Formula & Space group & Theory & Resistivity × MFP, worst axis [×10⁻¹⁶ Ω m²] \\
\hline
Y4ZnAl3 & Pmm2 & ML-r²SCAN & 48.9 \\
tetragonal LaIn2Cu12Ag & I41/amd & ML-r²SCAN & 18.9 \\